Estimated by a model fitted to DFT

[estimated HSE06] 3C-SiC, Zr_int in the 0 charge state: diffusion barrier = 1.65 eV
[surrogate r2SCAN] ZnS, Sn_Zn–V_Zn complex in charge state 0, zinc-blende: migration energy = 1.64 eV
[ML-predicted HSE06] TiO2 [I41/amd], Hf(i) carrying total charge +2, anatase: kinetic barrier to long-range diffusion = 1.7 eV
[ML-estimated r2SCAN] Ge [Fd-3m], Fe interstitial, q = +2, diamond-cubic: rate-limiting migration barrier = 0.4 eV
[estimated r2SCAN] GeO2 [P3121], interstitial Sb atoms, q = +5, α-quartz: migration energy = 1.59 eV
[ML-estimated r2SCAN] θ-Al2O3, Sn atom at an interstitial site, q = +2: hopping barrier for long-range diffusion = 1.18 eV
[ML-r2SCAN] Ru, Ru-site Sc with an adjacent Ru vacancy, hcp: migration barrier = 2.37 eV
[ML-r2SCAN] wurtzite AlN, Se substituting N and migrating via a N vacancy carrying total charge -2: rate-limiting migration barrier = 4.99 eV
[ML-HSE06] ZrO2 [P42/nmc], +2 state of Cd interstitial, tetragonal: activation energy for migration = 1.76 eV
[estimated HSE06] zinc-blende BAs, Lu atom at an interstitial site with charge +3: diffusion barrier = 2.52 eV
[ML-predicted r2SCAN] BN [P63/mmc], Co migration by the interstitial mechanism, hexagonal, charge +2: migration energy = 0.41 eV
[ML-r2SCAN] LiTaO3 [R3c], -1 state of I_O with a neighbouring V_O, rhombohedral: rate-limiting migration barrier = 3.94 eV
[surrogate HSE06] CaF2 [Fm-3m], Cu hopping via vacancies, fluorite-type, on Ca's site, paired with a vacancy of Ca, charge -3: migration barrier = 1.64 eV
[ML-r2SCAN] In2O3, diffusing Ti interstitials in charge state +2, bixbyite: migration barrier = 1.58 eV
[ML-predicted r2SCAN] MgO [Fm-3m], selenium migration by the vacancy mechanism, rock-salt, on O's site, paired with a vacancy of O, charge 0: migration barrier = 4.81 eV
[estimated r2SCAN] wurtzite ZnO, diffusing Ru interstitials with charge +1: activation energy for migration = 0.91 eV
[estimated HSE06] CdTe [F-43m], Pt atom at an interstitial site, q = 0, zinc-blende: activation energy for migration = 0.63 eV
[ML-r2SCAN] Y2O3 [Ia-3], S(i) in charge state -2, bixbyite: kinetic barrier to long-range diffusion = 1.61 eV
[ML-predicted r2SCAN] ZrSiO4 [I41/amd], +2 state of Sn_int, zircon-type: migration barrier = 0.76 eV
[surrogate HSE06] zinc-blende ZnTe, Si in interstitial configuration with charge +2: migration energy = 0.77 eV
[estimated HSE06] cuprite Cu2O, Fe interstitial [+3]: migration barrier = 0.64 eV
[ML-HSE06] InGaAs2 [P-4m2], Ti atom at an interstitial site carrying total charge +3, ordered zinc-blende: migration barrier = 1.32 eV
[surrogate r2SCAN] NiSi2, Sn(Si) diffusing via V(Si), fluorite-type: diffusion barrier = 1.79 eV
[ML-predicted r2SCAN] HfSiO4, mobile interstitial Fe in the +2 charge state, zircon-type: hopping barrier for long-range diffusion = 0.55 eV
[ML-r2SCAN] HfO2 [Pca21], boron migration by the interstitial mechanism, polar orthorhombic, charge +1: long-range migration barrier = 1.04 eV
[surrogate r2SCAN] zinc-blende GaP, Ca atom at an interstitial site, q = +2: diffusion barrier = 1.44 eV
[estimated r2SCAN] ZnSe, As(i) [+1], zinc-blende: migration barrier = 0.58 eV
[surrogate r2SCAN] La2O3 [P-3m1], Ag migration by the interstitial mechanism, hexagonal, charge +2: rate-limiting migration barrier = 1.05 eV
[ML-predicted HSE06] HfZrO4 [Pc], migration of interstitial Mn, ordered ferroelectric, charge 0: migration barrier = 1.88 eV
[ML-estimated r2SCAN] Si, interstitial Cr atom with charge +2, diamond-cubic: long-range migration barrier = 0.85 eV
[ML-r2SCAN] GaN [P63mc], Re migration by the interstitial mechanism, wurtzite, charge +3: migration enthalpy = 1.49 eV
[ML-estimated r2SCAN] TiSi2, Sn substituting Si and migrating via a Si vacancy, C54: migration enthalpy = 1.06 eV